# A fitted model's guesses for known or invented materials

## Na3Ba2SrPSb2 [Amm2, orthorhombic]
ML-r2SCAN shifted to the HSE06 gap + spin-orbit coupling results
direct optical absorption onset E_onset at 1 μm⁻¹: 1.39 eV

## GaTa4F4Se4 [P42/mcm]
ML-r2SCAN results
atomic volume: 18.3 A^3/atom

## Pt3BiGa5 [P2/m]
ML-r2SCAN results
minimum plasma frequency: 3.89 eV

## InFe3(BS3)4 [P3_121, trigonal]
ML-r2SCAN+U shifted to the HSE06 gap results
real part of the refractive index for E ∥ c at 589 nm: 3.21

## CsNa3Zn4F12 [P-1]
ML-r2SCAN+U results
isochoric specific heat capacity (298 K): 0.643 kJ/(kg K)

## MgNiSi2O6 [C2/c, monoclinic]
ML-HSE06, on the structure from r2SCAN+U, of the electrons alone, at long wavelengths results
Δn: 0.028

## PaAs2 [P4/nmm, tetragonal]
ML-r2SCAN+rVV10 results
⟨ε_2^inter⟩ (800–2500 nm): 18.5

## Ca2HfO4 [Pbam, orthorhombic], Al on the Hf site (AlHf), at the defect's most favorable μ limit
ML-r2SCAN with HSE06 band edges results
remark: further charges may be stable
formation energy at the VBM for charge state 0: 2.18 eV

## Sc2TcO5 [C2/c], N on O's site
ML-DD-RSH-CAM results
remark: further charges may be stable
(-/0) thermodynamic transition level below the conduction band edge: 2.03 eV

## GdScCo4B4 [P4/mmm, tetragonal]
ML-r2SCAN results
energy advantage of parallel spin alignment over the best alternative arrangement: -2 meV per magnetic atom

## orthorhombic Na2PtO2(011) on a rhombohedral ZnSnF6(01-12) substrate
ML-r2SCAN+rVV10 results
potential step due to the interface dipole: -3.02 eV

## ZrNiPdPt [F-43m, cubic]
ML-r2SCAN results
450 nm reflectance: 53.3 %

## Cs2LiTaS4 [Fddd, orthorhombic]
ML-r2SCAN+rVV10 results
vibrational free energy at 100 K: 26.5 meV atom⁻¹

## LaIn3S6 [P2_1/m, monoclinic]
ML-r2SCAN+rVV10 results
splitting between the lowest and second-lowest conduction bands: 0.46 eV

## Al2Fe21Cu15Pd28 [C2/m, monoclinic]
ML-r2SCAN results
T_Debye: 338 K

## chlorobenzoic acid [P2_1, monoclinic]
ML-r2SCAN+rVV10 shifted to the HSE06 gap results
direct optical absorption onset E_onset at 10 μm⁻¹: 3.92 eV

## Rh2PtSb [I4/mmm, tetragonal]
ML-r2SCAN results
universal elastic anisotropy index: 0.47

## Li2U2CuAgTe6 [P2_1/m, monoclinic]
ML-r2SCAN+rVV10 results
electronic density of states at the Fermi level N(E_F): 0.263 per eV per atom

## CoPdMn4 [P2/m, monoclinic]
ML-r2SCAN results
worst-axis ρ_0λ: 35.6 ×10⁻¹⁶ Ω m²

## NaSm3SiTe7 [P6_3, hexagonal]
ML-r2SCAN results
max. thickness-mode k²: 10.55 %

## CaNi2CuGa4 [R-3m, rhombohedral]
ML-r2SCAN results
interband part of Im ε(ω) at a photon energy of 3 eV: 10.8

## CaIr3Al4 [P4/mmm, tetragonal]
ML-r2SCAN results
density: 8.75 g/cm^3

## Mg3Te2WO12 [R-3, rhombohedral]
ML-r2SCAN results
in-plane electron effective mass m*_ab: 1.05 m0

## (NH4)2PO2NH2S [P-1]
ML-r2SCAN + spin-orbit coupling results
E_g (r2SCAN+SOC): 4.55 eV

## ScSn4 [I4/mmm, tetragonal]
ML-r2SCAN results
T_Debye: 215 K

## R-3c Ga2O3(01-12) on P-3m1 Hf2N2S(0001), fit 2
ML-r2SCAN+rVV10 results
minimum interfacial distance: 1.96 Å

## ZrIr3Ga4 [P4/mmm, tetragonal]
ML-r2SCAN results
interband part of Im ε(ω) at a photon energy of 5 eV: 8.9

## Rb2NaTlCl6 [Fm-3m, cubic]
ML-r2SCAN+rVV10 results
energy separation ΔE to the next valence band: 0.000 eV

## NiCeF2 [R-3m, rhombohedral]
ML-r2SCAN+U+rVV10 results
lowest principal unscreened plasma frequency: 0.33 eV

## TlInSiF6 [P3m1]
ML-r2SCAN results
m_h* (DOS): 9.3 m0

## Zn2ScWO6 [P-1, triclinic]
ML-r2SCAN+U results
electron DOS mass m_de: 2.19 m0

## Pt6ZnSi [P4/mmm, tetragonal]
ML-r2SCAN results
633 nm reflectance: 59.8 %